Calculated results with some random noise added

- monoclinic HfO2, one C atom in place of a host O atom and the Ba-on-Hf substitution side by side: approximate HSE06 (remark: Ba_Hf–C_O(-2) has rearranged away from the named sites; the host may rearrange around Ba_Hf–C_O(-2)) -2/-4 thermodynamic level (from VBM) 4.96 eV